Estimated by a model fitted to DFT

Crystal & Symmetry & System & Theory & Migration barrier [eV] \\
\hline
monoclinic zirconia & P2$_{1}$/c, #14 & interstitial vanadium diffusion, q=+4 & ML-predicted DFT-r2SCAN & 2.29 \\
polar orthorhombic hafnium oxide & Pca2$_{1}$, #29 & diffusion of hafnium-site nickel via hafnium vacancies, q=+2 & surrogate DFT-HSE06 & 2.97 \\
3C-silicon carbide & F$\bar{4}$3m, #216 & diffusion of silicon-site ruthenium via silicon vacancies, q=+2 & estimated DFT-HSE06 & 6.61 \\
bixbyite indium oxide & Ia$\bar{3}$, #206 & Ba$_{\mathrm{i}}$ migration, q=+2 & ML-estimated DFT-r2SCAN & 1.93 \\
ZnO & P63mc & In migration by the vacancy mechanism, wurtzite, on Zn's site, paired with a vacancy of Zn, charge -1 & surrogate DFT-r2SCAN & 1.2 \\
zinc-blende ZnSe & F$\bar{4}$3m, #216 & diffusion of selenium-site fluorine via selenium vacancies, q=+3 & ML-predicted DFT-HSE06 & 1.47 \\
rutile germanium dioxide & P4$_{2}$/mnm, #136 & As$_{\mathrm{i}}$ migration, q=+5 & estimated DFT-HSE06 & 1.31 \\
tetragonal tin monoxide & P4/nmm, #129 & Zr$_{\mathrm{i}}$ migration, q=+2 & surrogate DFT-r2SCAN & 1.11 \\
Al2O3 & C2/m & F migration by the interstitial mechanism, θ-phase, charge +1 & estimated DFT-r2SCAN & 1.29 \\
BAs & F-43m & Cd migration by the interstitial mechanism, zinc-blende, charge 0 & ML-estimated DFT-r2SCAN & 1.24 \\
anatase titanium dioxide & I4$_{1}$/amd, #141 & diffusion of titanium-site zinc via titanium vacancies, q=-6 & estimated DFT-HSE06 & 2.13 \\
WC-type tantalum nitride & P$\bar{6}$m2, #187 & diffusion of nitrogen-site zirconium via nitrogen vacancies & ML-estimated DFT-r2SCAN & 5.14 \\